These calculated values have been blurred a little, so none is exact.

The approximate r²SCAN value of the migration barrier along [0 0 1] for migration of the Y_Hf–v_Hf pair in polar orthorhombic hafnium oxide (No. 29, -5 charge state) (remark: The r2SCAN search in the smaller supercell gave a path whose top lies 0.7 eV above this path's highest saddle in that same cell; The guest and the vacancy have formal charges of one sign, so they may repel, and be kept together only by the definition) is about 2.93 eV.
Applied to Cmce LaOS(111) on Pnma BaSi2O5(100), approximate r²SCAN+rVV10 with HSE06 band edges gives the VBM of LaOS relative to BaSi2O5 as about 3.53 eV.
With approximate r²SCAN+rVV10 with HSE06 band edges, the VBM of PtSe2 relative to MoSTe for a bilayer with MoSTe on top of PtSe2 (remark: this method failed a lab check: barrier for holes) is about -0.51 eV.
Density functional theory with approximate r²SCAN+rVV10 with HSE06 band edges puts the CBM of TiS3 relative to AgScSe2 for P21/m TiS3(001) grown on P-3m1 AgScSe2(10-10) at about -0.62 eV.
The approximate HSE06 data give the 3D migration barrier for migration of the Sc_Zn–v_Zn pair in zincblende zinc selenide (No. 216, -1 charge state) as 1.81 eV.
Estimated pairing energy (positive = bound) for neutral defects for a complex of aluminum replacing zinc and tin replacing gallium in IGZO (InGaZnO4) (No. 10, ordered mixed crystal) (approximate HSE06): -0.48 eV.
The approximate r²SCAN number for the metastable charge-state transition level (+/0) referenced to the VBM of Si on Y's site next to interstitial O in cubic Y2O3 (Ia-3) (remark: the host may rearrange around Si_Y–O_i(0)) is about 1.29 eV.
With exchange and correlation described by approximate HSE06 + spin-orbit coupling, the CBM of In0.5Ga0.5Sb relative to CdSe0.375Te0.625 for CdSe0.375Te0.625/In0.5Ga0.5Sb on CdSe0.375Te0.625(110) (remark: this method failed a lab check: barrier for electrons) is -0.12 eV.
For reference, the approximate HSE06 + spin-orbit coupling CBM of Al0.5625Ga0.4375N relative to Al0.25Ga0.75N for the junction between AlGaN (25% Al) and AlGaN (56.25% Al) on a (0001) GaN substrate is 0.26 eV.
At the approximate r²SCAN level, the pairing energy (positive = bound) for Al_Ge (q = -1) + H_i (q = +1) -> (Al_Ge–H_i) (q = 0) for Al on Ge's site next to interstitial H in rutile GeO2 (P42/mnm) is 0.7 eV.
Using approximate HSE06, we find that the charge-state transition level (-/3-) referenced to the VBM for N on O's site next to a vacancy of O in α-Al2O3 (R-3c) (remark: at or just beyond a band edge in HSE06) is 8.61 eV.
Within the approximate r²SCAN+rVV10 with HSE06 band edges approximation, the VBM of SnTe relative to TmN for Fm-3m SnTe(100) grown on Fm-3m TmN(100) (remark: 4f levels left out) takes the value about 1.0 eV.
For the impurity energy difference (In0.5Ga0.5As bulk minus InP bulk) for N substituting for As or P at the In0.5Ga0.5As/InP(001) interface (sheet concentration of 1.43×10¹⁴ atoms/cm²), the approximate HSE06 value is 0.18 eV.
The pairing energy (positive = bound) for neutral defects obtained with approximate HSE06 for a complex of beryllium replacing silicon and an oxygen interstitial defect in 4H-silicon carbide (No. 186) (remark: Be_Si–O_i can rearrange into a lower defect) is about 2.26 eV.
For the pairing energy (positive = bound) for neutral defects for a complex of aluminum replacing zinc and a missing zinc atom in zinc telluride (ZnTe) (No. 216), the approximate HSE06 value is 2.44 eV.
